Surrogate-model predictions

Crystal  Symmetry  System  Theory  Result
beta-Ga2O3  C2/m  Zn on Ga's site next to interstitial O  estimated HSE06  binding energy (positive if they attract) (between neutral defects) 1.29 eV
HfO2  Pca21  Lu on Hf's site next to Sn on Hf's site  ML-HSE06  binding energy (positive if they attract) (Lu_Hf(-1) + Sn_Hf(0) → Lu_Hf–Sn_Hf(-1)) 0.06 eV
4H-SiC  P63mc  As on C's site next to interstitial C  ML-HSE06  binding energy (positive if they attract) (between neutral defects) 1.18 eV